Surrogate-model predictions

monoclinic HfO2 in P21/c, nearest-neighbor pair of a missing oxygen atom and nitrogen at an oxygen site
functional: ML-HSE06
remark: shallow levels aren't counted
-1/-2 level relative to the VBM: 5.57 eV